Machine-learning estimates, not calculations

[ML-estimated r²SCAN+rVV10] Pnma SrNbO3(100)/Fm-3m TbAs(100) interface: work of separation = 1.7 J/m²
[ML-estimated r²SCAN+rVV10] AgMg(110) on Pd2Si(10−11) (Fe2P structure) (remark: this method has passed no lab check, and failed one on pairs that react): work of separation = 2.3 J/m²
[ML-estimated r²SCAN+rVV10] R-3m PtCoO2(0001)/C2/m CoGe(001) interface: work of separation = 4.59 J/m²
[ML-estimated r²SCAN+rVV10] Fm-3m CaTe(100) on P42/mnm SnO2(100): work of separation = 0.64 J/m²